- Ag15ZnAl4 (P4/mmm, tetragonal): ML-DFT-r2SCAN DOS at EF 0.279 per eV per atom